Estimated by a model fitted to DFT

1. PtSi (011) deposited on Ni3S2 (10-11): surrogate r²SCAN+rVV10 work of separation 1.6 J/m²
2. LiGa (111) deposited on ZnTiO3 (0001): surrogate r²SCAN+rVV10 (remark: this method failed a lab check: work of separation) work of separation 1.7 J/m²
3. I-42d MgSiAs2(001) on Fd-3m Co3O4(100): surrogate r²SCAN+rVV10 work of separation 3.7 J/m²
4. V8N (100) deposited on TiTc (110): surrogate r²SCAN+rVV10 work of separation 6.1 J/m²
5. Fm-3m TiC(100) on P63/mmc LiO(0001): surrogate r²SCAN+rVV10 (remark: this method failed a lab check: work of separation) work of separation 1.1 J/m²
6. Ti3SiC2 (0001) deposited on BP (111)B: surrogate r²SCAN+rVV10 (remark: this method failed a lab check: work of separation) work of separation 4 J/m²
7. Ni2Ge (001) deposited on Ni3N (10-11): surrogate r²SCAN+rVV10 work of separation 4 J/m²
8. GaAs (100) deposited on AlInAs2 (100) [zincblende (110)]: surrogate r²SCAN+rVV10 work of separation 0.9 J/m²
9. Fe4N (111) deposited on YAlO3 (110): surrogate r²SCAN+rVV10 (remark: this method failed a lab check: work of separation) work of separation 1.8 J/m²
10. P6/mmm LaGa2(0001) on P63/mmc Pm(0001): surrogate r²SCAN+rVV10 work of separation 2.6 J/m²
11. Zr3Te (100) deposited on CoAl2O4 (100): surrogate r²SCAN+rVV10 (remark: this method failed a lab check: work of separation) work of separation 3 J/m²
12. HfMo2 (110) deposited on PdS (110): surrogate r²SCAN+rVV10 (remark: this method failed a lab check: work of separation) work of separation 4 J/m²
13. Ir2P (100) deposited on Mo2B (101): surrogate r²SCAN+rVV10 work of separation 5.9 J/m²
14. Re (10-10) deposited on Pb2O3 (10-1): surrogate r²SCAN+rVV10 (remark: this method failed a lab check: work of separation) work of separation 3.5 J/m²
15. Sr (001) bonded to MgF2 (110) (rutile type): surrogate r²SCAN+rVV10 (remark: this method failed a lab check: a work of adhesion's change between two substrates) work of separation 0.5 J/m²
16. InGaAs2 (100) [zincblende (110)] deposited on SrSnO3 (001): surrogate r²SCAN+rVV10 work of separation 1.4 J/m²
17. Au (100) deposited on Lu2O3 (110): surrogate r²SCAN+rVV10 (remark: this method failed a lab check: work of separation) work of separation 1.1 J/m²
18. Fm-3m TiC(100) on Pnma MoO3(100): surrogate r²SCAN+rVV10 (remark: this method failed a lab check: work of separation) work of separation 0.7 J/m²
19. Ag (001) bonded to Nb2O5 (100) (B-type pentoxide type): surrogate r²SCAN+rVV10 (remark: this method failed a lab check: a work of adhesion's change between two substrates) work of separation 0.9 J/m²
20. Li3N (10-10) deposited on GaS (0001): surrogate r²SCAN+rVV10 work of separation 0.4 J/m²
21. Cu (001) bonded to O-ended PdCoO2 (0001) (delafossite type): surrogate r²SCAN+rVV10 (remark: this method has passed no lab check, and failed one on pairs that react) work of separation 3.4 J/m²
22. Pa-3 CuS2(100) on F-43m SiGe(110): surrogate r²SCAN+rVV10 (remark: this method failed a lab check: work of separation) work of separation 1.3 J/m²
23. LuNiSb (110) deposited on AgGaTe2 (110): surrogate r²SCAN+rVV10 work of separation 1.7 J/m²
24. LaMg3 (111) deposited on YB12 (111): surrogate r²SCAN+rVV10 work of separation 4 J/m²
25. Cu2ZnGeSe4 (001) deposited on ZnGa2Se4 (100): surrogate r²SCAN+rVV10 work of separation 0.3 J/m²
26. Ta5Si3 (101) deposited on SnWO4 (010): surrogate r²SCAN+rVV10 (remark: this method failed a lab check: work of separation) work of separation 2.2 J/m²
27. Mo (100) deposited on LuIr2 (110): surrogate r²SCAN+rVV10 work of separation 5.2 J/m²
28. Au(111) on La-ended La2SiO5(010) (X1 oxyorthosilicate structure): surrogate r²SCAN+rVV10 (remark: this method failed a lab check: a work of adhesion's change between two substrates) work of separation 0.9 J/m²
29. Pm-3m BaSnO3(110) on Pm-3m RbGeI3(110): surrogate r²SCAN+rVV10 work of separation 0.4 J/m²
30. Ni3Si (110) deposited on FeAl6 (001): surrogate r²SCAN+rVV10 work of separation 4.9 J/m²
31. HfRu (110) deposited on SrCaGe (100): surrogate r²SCAN+rVV10 (remark: this method failed a lab check: work of separation) work of separation 1.6 J/m²
32. Fm-3m PrN(100) on P42/nmc HfO2(100): surrogate r²SCAN+rVV10 work of separation 1.3 J/m²